A machine-learned model estimated all of the following values to approximate the stated functional; they are not calculations or measurements. Some random noise has been added.

In ML-predicted HSE06, the binding energy Eb for neutral defects (positive = bound) associated with P on O's site next to Si on Al's site in α-Al2O3 (R-3c) is 5.53 eV.
Our ML-predicted HSE06 estimate of the pair binding energy for neutral defects (> 0 is attractive) for Ba on Al's site next to interstitial Nb in α-Al2O3 (R-3c) is 6.7 eV.
The entry for a substitutional Bi impurity at the O site complexed with a H interstitial defect (Bi_O–Hᵢ) in hexagonal La₂O₃ records the ML-predicted HSE06 binding energy Eb (> 0 is attractive) for neutral defects as about 3.2 eV.
At the ML-predicted HSE06 level, the binding energy (positive if they attract) (between neutral defects) for an As–Nb defect pair (As$_{\mathrm{O}}$–Nb$_{\mathrm{Si}}$) in hafnon (HfSiO$_4$) is 4.10 eV.
If you need the binding energy (positive if they attract) (between neutral defects) for arsenic at the antimony position adjacent to hafnium at the gallium position in GaSb-I, ML-predicted HSE06 gives 0.6 eV.
At the ML-predicted HSE06 level, the binding energy (positive if they attract) (between neutral defects) for the Pt interstitial next to the Fe interstitial in ordered Hf0.5Zr0.5O2 (Pc, alloy in an ordered configuration) is 0.9 eV.
Next is Nb on Mg's site next to Re on Mg's site in MgO (Fm-3m), where ML-predicted HSE06 puts the association energy (neutral defects, positive if bound) at 3.4 eV.
When interstitial F paired with interstitial Mn in CuAu-I ordered GaInAs₂ (P4̄m2, ordered alloy) is treated with ML-predicted HSE06, the binding energy of the complex (neutral defects, energy released on pairing) is about 1.11 eV.
[ML-predicted HSE06] The pairing energy for neutral pair from neutral constituents (positive means attraction) for an interstitial Au atom next to an interstitial Zn atom in cuprite cuprous oxide is 2.4 eV.
For Bi_Ca–N_i in fluorite CaF2, ML-predicted HSE06 gives the pair binding energy (energy released on pairing) for neutral pair from neutral constituents as 4.28 eV.
The short answer is that the ML-predicted HSE06 Eb for neutral defects (energy cost of separating the pair) for a pair made of an As-for-C substitution and an Au interstitial (As_C–Au_i) in 3C-silicon carbide (F-43m, #216) is 1.8 eV.
Modelling an adsorbed copper atom captured by an empty Mo lattice site in ML MoTe₂ with ML-predicted HSE06, one finds that the binding energy (separated minus paired, all defects neutral) is 2.4 eV.
Within ML-predicted HSE06, the association energy for neutral defects (positive means attraction) for As on Te's site next to interstitial Sc in ZnTe (F-43m) comes to 2.2 eV.
For C on S's site next to interstitial S in zinc-blende ZnS (F-43m), the binding energy (positive if they attract) (between neutral defects) expected from ML-predicted HSE06 is about 3.0 eV.
Result for the Znᵢ–V_O complex in zinc monoxide, ML-predicted HSE06 level, complex binding energy (neutral defects, energy released on pairing): 0.8 eV.
As for interstitial W next to interstitial W in wurtzite BeO (P63mc), the binding energy (energy cost of separating the pair) for neutral pair from neutral constituents with ML-predicted HSE06 comes out at 1.3 eV.
